Approximate values: calculated results with some random noise added.

The table lists the approximate DFT-r2SCAN transition level above valence band (0/-2) for a F_{O}-Al_{Si} pair in α-quartz SiO2 as about 5.85 eV.
If approximate DFT-HSE06 is used for a S_{C}-Mg_{Si} pair in 4H-SiC, the resulting transition level above valence band (+1/0) is about 0.4 eV.
The approximate PBE0 result for the transition level above valence band (+2/0) of a Zr_{Y}-Zr_{Y} pair in bixbyite Y2O3 is about 5.28 eV.
Question: For a Hf_{Al}-Be_{Al} pair in AlN (remark: at or just beyond a band edge in HSE06), what is the transition level above valence band (-1/-2) in approximate DFT-r2SCAN? Answer: about 5.29 eV.
